The numbers that follow are not calculations or measurements: all are machine-learned estimates of what the specified method would give. Some random noise has been added.

Entry for S on Ge's site next to interstitial Cu in zinc-blende SiGe (F-43m, an ordered alloy): surrogate HSE06 hybrid DFT association energy (neutral defects, > 0 is attractive) = 0.18 eV.
Result for the Ru (0001)/CdF$_2$ (111) interface with an amount of F equivalent to 0.54 ML (remark: this method failed a lab check: a work of adhesion's change between two substrates), surrogate r2SCAN+rVV10 level, relaxed work of separation (impurity left on the energetically preferred surface): about 1.4 J m-2.
Going by surrogate r2SCAN meta-GGA, the interfacial segregation energy (energy at the preferred interface site, taking the semiconductor interior as zero) for Rh (fcc) on SiGe (100) with the B interstitial at the interface (remark: an idealized interface) should be -3.75 eV.
Modelling one Hf atom in an interstitial position at an interface site in the YGe/SiGe (100) stack (remark: an idealized interface) with surrogate r2SCAN meta-GGA, one finds that the dopant segregation energy (best interface site relative to the semiconductor interior, negative if the interface is preferred) is -1.93 eV.
The surrogate HSE06 hybrid DFT data give the interstitial binding energy (relative to the existing neutral cluster and a distant neutral interstitial, positive if bound) for interstitial Au held at the InV cluster in diamond cubic Si (Fd-3m, no. 227) as about 4.7 eV.
Applied to Zn (0001) bonded to W$_2$C (101) with 3.5 atoms/nm² of S in between (remark: this method has passed no lab check, and failed one on pairs that react), surrogate r2SCAN+rVV10 gives the impurity-modified work of separation as 1.3 J m-2.
Using surrogate HSE06 hybrid DFT, we find that the binding energy (positive if they attract) (between neutral defects) for Bi on Se's site next to Ta on W's site in 2H-WSe2 (P63/mmc) is -0.09 eV.
In the case of Fe on Ge's site next to interstitial Zr in diamond-cubic Ge (Fd-3m), the binding energy (positive if they attract) (between neutral defects) from surrogate HSE06 hybrid DFT is 2.34 eV.
Surrogate r2SCAN meta-GGA predicts the bulk-to-interface segregation energy for the Sn/Si (100) interface with N on a host lattice site (remark: an idealized interface) to be -2.2 eV.
If you need the pair binding energy (energy cost of separating the pair) for neutral defects for a Sc–Sb defect pair (Sc_i–Sb_O) in cuprite (Cu2O), surrogate HSE06 hybrid DFT gives 1.3 eV.
Next is a vacancy whose nearest neighbours include three As and one In in diamond cubic Si (Fd-3m), where surrogate HSE06 hybrid DFT puts the total neutral-cluster binding energy at about 6.9 eV.
In the case of Sn on a host lattice site at the junction of PdGe (MnP type) and Si (111) (remark: an idealized interface), the interface segregation energy (referenced to the dopant inside the semiconductor, negative if the best interface site attracts it) from surrogate r2SCAN meta-GGA is -0.7 eV.
